Surrogate-model predictions (not simulated directly).

formula; functional; remark; dens. [g/cm3]
amorphous Al68Sr16Ca16 oxynitride with 12% N; ML-r2SCAN+rVV10; a learned potential made the glass; 3.28